Neural-network predictions for possibly hypothetical materials:

ML-r2SCAN gives BaSrH3F (Pn-3m) a m_e* of 0.6 mₑ. ML-r²SCAN+U gives KCo(SO4)2 (R-3m) a m_e* of 5 mₑ. ML-r²SCAN+U gives the cadmium zinc nickel oxide Cd2ZnNiO6 (R-3) a m_e* of 1.8 mₑ. ML-r²SCAN+U+rVV10 gives the lead calcium chloride PbCaCl4 (R-3m) a m_e* of 0.8 mₑ. ML-r2SCAN gives Cd3AsP (P21/m) a m_e* of 0.09 mₑ. ML-r²SCAN+U+rVV10 predicts that Mn2VBr6 (C2/m) has a m_e* of 2.1 mₑ. ML-r2SCAN gives Sr2Ca4Pr4Sc2O15 (P1) a m_e* of 1.3 mₑ. ML-r²SCAN+rVV10 predicts that KNaZnPb2Cl8 (Cm) has a m_e* of 1.1 mₑ. ML-r²SCAN+rVV10 gives ScSiTe3 (P-31m) a m_e* of 0.6 mₑ. ML-r²SCAN+U predicts that the strontium calcium hafnium fluoride SrCaHfF6 (P-31c) has a m_e* of 0.6 mₑ. ML-r2SCAN gives Cs2PtH4 (P42/mnm) a m_e* of 1.0 mₑ. ML-r2SCAN predicts that the magnesium aluminum phosphide Mg3Al2P4 (P-42m) has a m_e* of 0.4 mₑ. ML-r²SCAN+rVV10 gives TaTl3Po4 (I-43m) a m_e* of 0.7 mₑ. ML-r²SCAN+rVV10 gives Ba(PZn3)2Se2 (P2/c) a m_e* of 0.3 mₑ. ML-r²SCAN+rVV10 gives the magnesium iodide MgI2 (P-3m1) a m_e* of 0.5 mₑ. ML-r2SCAN predicts that Tb2ZnGe4O12 (P-1) has a m_e* of 0.4 mₑ.